{"formula": "Nb6PtAuC2", "sg": "Cmcm", "xc": "ML-r²SCAN", "imaginary part of the dielectric constant due to interband transitions at 2 eV": 24.3}
{"formula": "SnPtAu", "sg": "R-3m", "xc": "ML-r²SCAN", "imaginary part of the dielectric constant due to interband transitions at 2 eV": 14.5}
{"formula": "Ca2YBeTe4", "sg": "P3", "xc": "ML-r2SCAN+rVV10", "imaginary part of the dielectric constant due to interband transitions at 2 eV": 0.96}
{"formula": "Sr2Ir4ZnHg3", "sg": "P-4m2", "xc": "ML-r²SCAN", "imaginary part of the dielectric constant due to interband transitions at 2 eV": 21.3}
{"formula": "HfTi3", "sg": "Pmm2", "xc": "ML-r²SCAN", "imaginary part of the dielectric constant due to interband transitions at 2 eV": 29.3}
{"formula": "VLi", "sg": "P4/mmm", "xc": "ML-r²SCAN", "imaginary part of the dielectric constant due to interband transitions at 2 eV": 21.3}
{"formula": "Nb9Co6CuAu2", "sg": "I4/mmm", "xc": "ML-r²SCAN", "imaginary part of the dielectric constant due to interband transitions at 2 eV": 25.8}
{"formula": "Ca4ScGeN2", "sg": "Amm2", "xc": "ML-r²SCAN", "imaginary part of the dielectric constant due to interband transitions at 2 eV": 7.3}